Compound, Functional, Remark, Work of separation [J/m²]
film of Pna21 BiInO3(110) on F-43m InSb(100), ML-r2SCAN+rVV10, this method failed a lab check, 0.83
film of Ccce AuSn4(001) on I-42d AgGaTe2(110), ML-r2SCAN+rVV10, this method failed a lab check, 0.57
P6/mmm YCu5(10-10) on P63/mmc MoS2(0001), ML-r2SCAN+rVV10, this method failed a lab check, 1.38
Fd-3m LuIr2(111) on P-4m2 AlInP2(112) [zincblende (110)], ML-r2SCAN+rVV10, this method failed a lab check, 2.76
P-3m1 Ag2BaS2(0001) on Pnma Ca2GeO4(100), ML-r2SCAN+rVV10, this method failed a lab check, 0.94
film of P4/mbm Mo3B2(100) on Fm-3m SrCl2(110), ML-r2SCAN+rVV10, this method failed a lab check, 0.97
film of Pm-3m Ni3Ge(110) on Pm-3m Cu3Au(110), ML-r2SCAN+rVV10, this method failed a lab check, 4.24
film of I4/m Ti5Te4(100) on Fm-3m TiC(100), ML-r2SCAN+rVV10, this method failed a lab check, 0.76